Machine-learning estimates, not calculations

monoclinic HfO2 (space group P21/c), complex of Li at an interstitial site and one Na atom in an interstitial position at nearest-neighbour separation / estimated HSE06 (remark: shallow levels aren't counted) / ε(+2/0) referenced to the valence band edge 5.06 eV